| compound | method | remark | n-type Schottky barrier [eV] |
|---|---|---|---|
| Si(001) with a Hf₅Si₃ overlayer, with O segregated at the interface | ML-r²SCAN with HSE06 band edges | this method failed a lab check | 0.30 |
| Si(110) with a Mo₃Ga overlayer | ML-r²SCAN with HSE06 band edges | this method failed a lab check | 0.44 |
| AlN(101̄0) with a CuS₂ overlayer | ML-r²SCAN with HSE06 band edges | this method failed a lab check | 2.97 |
| Si(001) with a Fe₃Si overlayer, with Mg segregated at the interface | ML-r²SCAN with HSE06 band edges | this method failed a lab check | 0.43 |
| 4H-SiC(0001̄) with a PtSn overlayer | ML-r²SCAN with HSE06 band edges | this method failed a lab check | 1.18 |
| 6H-SiC(0001̄) with a Ta overlayer | ML-r²SCAN with HSE06 band edges | this method failed a lab check | 0.57 |
| LaNi3 on AlGaN2(10-10) | ML-r²SCAN with HSE06 band edges | this method failed a lab check | 2.01 |
| AlGaN₂(101̄0) with a PdBi₂ overlayer | ML-r²SCAN with HSE06 band edges | this method failed a lab check | 2.05 |
| AlGaN₂(101̄0) with a Hf₄CuSi₄ overlayer | ML-r²SCAN with HSE06 band edges | this method failed a lab check | 1.41 |
| diamond(001) with a VZn₃ overlayer | ML-r²SCAN with HSE06 band edges | this method failed a lab check | 4.18 |
| GaAs(110) with a ScPt₃ overlayer | ML-r²SCAN with HSE06 band edges | this method failed a lab check | 0.57 |
| YRh on AlN(0001) | ML-r²SCAN with HSE06 band edges | this method failed a lab check | 2.54 |
| Cd₂SeTe(001) with a Mo₅Si₃ overlayer | ML-r²SCAN with HSE06 band edges | this method failed a lab check | 0.07 |
| InP(110) with a NbN overlayer | ML-r²SCAN with HSE06 band edges | this method failed a lab check | 0.34 |
| O-terminated diamond(110) with a TiIr overlayer | ML-r²SCAN with HSE06 band edges | this method failed a lab check | 3.33 |
| LaPt5 on AlGaN2(10-10) | ML-r²SCAN with HSE06 band edges | this method failed a lab check | 2.42 |